CsCaAs (space group #129) / ML-r2SCAN+SOC / valence spin splitting coefficient α: 0.0000 eV Å
Sr4NbV7Pt4O32 (space group #44) / ML-r2SCAN+SOC / valence spin splitting coefficient α: 0.0893 eV Å
PtAgVO5 (space group #15) / ML-r2SCAN+SOC / valence spin splitting coefficient α: 0.0000 eV Å
Rb2HgNpBr6 (space group #148) / ML-r2SCAN+SOC / valence spin splitting coefficient α: 0.0000 eV Å